Properties predicted by machine learning for possibly hypothetical materials (not calculations):

Fe on In's site in In2AsP [R3m] was studied in ML-HSE (remark: further charges may be stable), where its E(0/-1) - E_VBM equals 0.43 eV. Within ML-r2SCAN with HSE06 band edges, nickel substituting for nitrogen (Ni_N) in GaN [P63mc] (remark: further charges may be stable) is found to have an E(0/-1) - E_VBM of 2.34 eV. Lithium substituting for strontium (Li_Sr) in SrB2S4 [P21/c] was studied in ML-r2SCAN with HSE06 band edges (remark: further charges may be stable), where its E(0/-1) - E_VBM equals 0.56 eV. Within ML-r2SCAN with HSE06 band edges, P on Se's site in AgZn2GaSe4 [I-42m] (remark: further charges may be stable) is found to have an E(0/-1) - E_VBM of 0.62 eV. A hydrogen interstitial defect (H_i) in YLa2In3S6 [C2/m] was studied in ML-HSE (remark: further charges may be stable), where its E(0/-1) - E_VBM equals 0.53 eV. Within ML-DD-RSH-CAM, the sulfur vacancy (V_S) in zinc blende MgS (remark: further charges may be stable) is found to have an E(0/-1) - E_VBM of 5.29 eV. Within ML-HSE, nitrogen substituting for selenium (N_Se) in As2SeS2 [P21/c] (remark: further charges may be stable) is found to have an E(0/-1) - E_VBM of 0.61 eV. A Tc dopant on a Zn site in Ba1 La2 Te5 Zn1 [I4/mcm, tetragonal] was studied in ML-r2SCAN+rVV10 with HSE06 band edges (remark: further charges may be stable), where its E(0/-1) - E_VBM equals 0.84 eV. Within ML-r2SCAN with HSE06 band edges, barium on the iodine site (Ba_I) in Ba2CdO2I2 [C2/m] (remark: further charges may be stable) is found to have an E(0/-1) - E_VBM of 3.33 eV. Vanadium substituting for scandium in Sc3Ga5O12 [Ia-3d] was studied in ML-HSE (remark: further charges may be stable), where its E(0/-1) - E_VBM equals 3.98 eV. Within ML-HSE, antimony substituting for selenium (Sb_Se) in ordered CuGa0.5Al0.5Se2 [I-42m] (remark: further charges may be stable) is found to have an E(0/-1) - E_VBM of 0.79 eV. Within ML-r2SCAN+rVV10 with HSE06 band edges, scandium substituting for lanthanum (Sc_La) in La3Au3Bi4 [I-43d] (remark: further charges may be stable) is found to have an E(0/-1) - E_VBM of 0.83 eV. Strontium substituting for rubidium (Sr_Rb) in Rb2WO4 [C2/m] was studied in ML-HSE (remark: further charges may be stable), where its E(0/-1) - E_VBM equals 6.18 eV. Within ML-r2SCAN with HSE06 band edges, O vacancy in La2YAlO6 [P21/c] (remark: further charges may be stable) is found to have an E(0/-1) - E_VBM of 5.56 eV. Mn on Zr's site in Hf7ZrO16 [P-1] was studied in ML-DD-RSH-CAM (remark: further charges may be stable), where its E(0/-1) - E_VBM equals 2.27 eV. Within ML-HSE, phosphorus substituting for nitrogen (P_N) in ZnBeGe2N4 [I-4] (remark: further charges may be stable) is found to have an E(0/-1) - E_VBM of 3.93 eV. Phosphorus substituting for sulfur (P_S) in NaRhSeS [R3m] was studied in ML-r2SCAN+rVV10 with HSE06 band edges (remark: further charges may be stable), where its E(0/-1) - E_VBM equals 0.66 eV. Si on Sb's site in Ti2Ni2GaSb [I-42d] was studied in ML-r2SCAN with HSE06 band edges (remark: further charges may be stable), where its E(0/-1) - E_VBM equals 0.02 eV. Within ML-HSE, europium substituting for yttrium (Eu_Y) in Sr6Y2Ga4O15 [C2] (remark: further charges may be stable) is found to have an E(0/-1) - E_VBM of 4.27 eV. Within ML-HSE, antimony substituting for silicon (Sb_Si) in Zn4SiN4 [Pbca] (remark: further charges may be stable) is found to have an E(0/-1) - E_VBM of 2.22 eV. Within ML-HSE, carbon substituting for antimony (C_Sb) in half-Heusler TaRuSb (remark: further charges may be stable) is found to have an E(0/-1) - E_VBM of 0.56 eV. Within ML-DD-RSH-CAM, N on Se's site in Rb2Pd3Se4 [Fddd] (remark: further charges may be stable) is found to have an E(0/-1) - E_VBM of 1.33 eV. Within ML-r2SCAN+rVV10 with HSE06 band edges, selenium substituting for sulfur (Se_S) in CaCd4S5 [R3m] (remark: further charges may be stable) is found to have an E(0/-1) - E_VBM of 2.98 eV. Tellurium on the manganese site (Te_Mn) in Cd7MnTe8 [F-43m] was studied in ML-r2SCAN+rVV10 with HSE06 band edges (remark: further charges may be stable), where its E(0/-1) - E_VBM equals 1.40 eV. La on Y's site in Ba2Y(CO3)2F3 [Pbcn] was studied in ML-r2SCAN with HSE06 band edges (remark: further charges may be stable), where its E(0/-1) - E_VBM equals 6.54 eV. Within ML-HSE, bromine substituting for sulfur (Br_S) in NaLiBaGeS4 [I-4] (remark: further charges may be stable) is found to have an E(0/-1) - E_VBM of 2.45 eV. An oxygen interstitial (O_i) in C2WO4(PO4)2 [Pbcn] was studied in ML-r2SCAN with HSE06 band edges (remark: further charges may be stable), where its E(0/-1) - E_VBM equals 2.74 eV. Within ML-DD-RSH-CAM, radium on the tellurium site (Ra_Te) in MgRaTe2 [P-4m2] (remark: further charges may be stable) is found to have an E(0/-1) - E_VBM of 2.82 eV. Nitrogen substituting for oxygen (N_O) in Ca2SiO4 [Pnma] was studied in ML-HSE (remark: further charges may be stable), where its E(0/-1) - E_VBM equals 2.82 eV. Within ML-DD-RSH-CAM, I on O's site in C8H8OS2 [P-1] (remark: further charges may be stable) is found to have an E(0/-1) - E_VBM of 3.49 eV. Within ML-r2SCAN with HSE06 band edges, the tin vacancy (V_Sn) in CaSnB14 [Imma] (remark: further charges may be stable) is found to have an E(0/-1) - E_VBM of 0.83 eV. Within ML-HSE, oxygen substituting for nitrogen (O_N) in BiSbB3N3 [P3] (remark: further charges may be stable) is found to have an E(0/-1) - E_VBM of 1.22 eV.